ML estimates for real and hypothetical materials (not first-principles results)

We ran ML-r2SCAN+rVV10 with HSE06 band edges on KNdTe2(10-14) covered by RuAl(110) (remark: this method failed a lab check; 4f levels left out) and found that its electron barrier is 0.5 eV. When I4/mmm TiAl3(101) on P4/nmm BiOI(001) is calculated with ML-r2SCAN+rVV10 with HSE06 band edges (remark: this method failed a lab check), the electron barrier is -0.6 eV. We ran ML-r2SCAN+rVV10 with HSE06 band edges on CuInO2(11-20) covered by Zr(10-11) (remark: this method failed a lab check) and found that its electron barrier is 0.0 eV. When PbZrO3(001) covered by Sb(01-15) is calculated with ML-r2SCAN+rVV10 with HSE06 band edges (remark: this method failed a lab check), the electron barrier is 1.8 eV. When Mg2PN3(100) covered by RuO2(101) is calculated with ML-r2SCAN+rVV10 with HSE06 band edges (remark: this method failed a lab check), the electron barrier is 3.9 eV. When Fddd TiSi2(010) on P-3m1 Sm2O2Se(01-11) is calculated with ML-r2SCAN+rVV10 with HSE06 band edges (remark: this method failed a lab check; 4f levels left out), the electron barrier is 0.9 eV. We ran ML-r2SCAN+rVV10 with HSE06 band edges on AlSb(111)B covered by V3Si(111) (remark: this method failed a lab check) and found that its electron barrier is 1.0 eV. We ran ML-r2SCAN+rVV10 with HSE06 band edges on Pmmn CuTe(001) on R-3c AlF3(0001) (remark: this method failed a lab check) and found that its electron barrier is 1.7 eV. We ran ML-r2SCAN+rVV10 with HSE06 band edges on P6422 TaSi2(0001) on F-43m BP(110) (remark: this method failed a lab check) and found that its electron barrier is 1.3 eV. When I41/amd Sn(100) on Pn-3m Cu2O(111) is calculated with ML-r2SCAN+rVV10 with HSE06 band edges (remark: this method failed a lab check), the electron barrier is 0.9 eV. When KMgF3(100) covered by LaTe(100) is calculated with ML-r2SCAN+rVV10 with HSE06 band edges (remark: this method failed a lab check), the electron barrier is 2.3 eV. We ran ML-r2SCAN+rVV10 with HSE06 band edges on MgF2(101) covered by HfRu(110) (remark: this method failed a lab check) and found that its electron barrier is 2.8 eV.